Values estimated by a neural network (not simulated directly).

When GeSbTeSe glass (atomic ratio Ge:Sb:Te:Se = 15:19:14:52) is calculated with an ML model of a learned potential, the density is 4.77 g/cm³.
When Ta–Si–Ti–O–N glass (17.9 at.% Ta, 11.3 at.% Si, 2.2 at.% Ti, 61.7 at.% O and 6.9 at.% N) is calculated with an ML model of a learned potential, the density is 5.13 g/cm³.
When Si$_{14.5}$Al$_{10.8}$Ta$_{8.4}$O$_{66.3}$ glass is calculated with an ML model of a learned potential, the density is 3.65 g/cm³.
We ran an ML model of a learned potential on Si–Ti–Mg–O–N glass (26.3 at.% Si, 6.6 at.% Ti, 3.7 at.% Mg, 51.4 at.% O and 12.1 at.% N) and found that its density is 2.65 g/cm³.
We ran an ML model of a learned potential on Ge–Ti–Sr–O–N glass (25.6 at.% Ge, 8.9 at.% Ti, 2.6 at.% Sr, 45.3 at.% O and 17.6 at.% N) and found that its density is 4.03 g/cm³.
We ran an ML model of a learned potential on GeSiSbSe glass (atomic ratio Ge:Si:Sb:Se = 33:10:20:37) and found that its density is 4.64 g/cm³.
We ran an ML model of a learned potential on GeSeS glass (atomic ratio Ge:Se:S = 17:81:2) and found that its density is 3.94 g/cm³.
When amorphous Si70La19Y11 oxynitride with 36% N is calculated with an ML model of a learned potential, the density is 3.83 g/cm³.
We ran an ML model of a learned potential on amorphous Ti46Sb42Ta12 oxide and found that its density is 4.75 g/cm³.
We ran an ML model of a learned potential on Si–La–O–N glass (27.9 at.% Si, 10.9 at.% La, 39.2 at.% O and 22 at.% N) and found that its density is 3.92 g/cm³.
When amorphous Al44Te41Mg15 oxide is calculated with an ML model of a learned potential, the density is 3.91 g/cm³.
We ran an ML model of a learned potential on Si–Mg–Y–Ti–O–N glass (16.9 at.% Si, 12.2 at.% Mg, 10.5 at.% Y, 2.5 at.% Ti, 39.9 at.% O and 17.9 at.% N) and found that its density is 3.60 g/cm³.
When Si$_3$S$_2$ glass is calculated with an ML model of a learned potential, the density is 2.39 g/cm³.
We ran an ML model of a learned potential on amorphous Si43Al36Y21 oxide and found that its density is 3.10 g/cm³.
We ran an ML model of a learned potential on amorphous Sc39Sr39Si22 oxide and found that its density is 3.82 g/cm³.
We ran an ML model of a learned potential on AlTeSe glass (atomic ratio Al:Te:Se = 14:20:66) and found that its density is 4.45 g/cm³.